A fitted model's guesses for possibly hypothetical materials (not first-principles results).

When CrMoTe₄V [Cm, monoclinic] is calculated with ML-r2SCAN, the maximum phonon gap is 9 1/cm.
When Bi₈Cu₃Sb₄Y₃ [P3̄1m, trigonal] is calculated with ML-r2SCAN, the second-order elastic constant C12 is 38 GPa.